Estimates, from a fitted model

For each compound: ML-estimated E_g [eV]; ML-estimated volume per atom [Å³]; ML-estimated compression modulus [gigapascals]
TaAg3O4 is 2.0, 14.2, 93
Sc0.05In0.95GaCu2Te4 (space group I-42d) is 1.1, 28, 46.4
Ca4P2S is 1.9, 24, 53
CuIn2AsTe2 is 0.69, 29, 48.8
CaY2Se4 is 2.4, 27, 58
Cs3Bi1.55Sb0.45Br9 is 2.5, 38, 13.0
CuHgBiTe3 is 0.35, 29, 32.9
Na2CdGeO4 is 3.7, 14.3, 66
Li6Be3Al4O12 (space group P-1) is 7.8, 9.3, 108
FeBi2S4Cl is 0.80, 23, 39.5
Na3YbS3O12 is 3.6, 12.8, 46.7
Na0.95Cs0.05V2O5 (space group Pmmn) is 0.8, 12.6, 54
Ho3HfSe2NO13 is 4.1, 13.7, 95
V4AsO8 is 0.67, 10.8, 146
LiAs3PbS6 is 1.9, 23, 26.4
SrMn2O2 is 1.1, 14.2, 86
KTl4InGe6S16 is 2.5, 26, 23.3
Na4MgSi2Se3.6S2.4 is 3.1, 23, 33.0
CuAuS4 is 0.9, 19.1, 48.1
Al0.12In0.88Sb is 0.43, 33, 48.2
CdOBr is 3.1, 21, 39.8
Cu0.2Hg0.8C4N8H6 is 2.9, 11.1, 15.9
Mg3Ta2S8 (space group P2/m) is 1.6, 19.9, 53
Rb2Ta4O11 (space group Pnna) is 3.9, 14.7, 121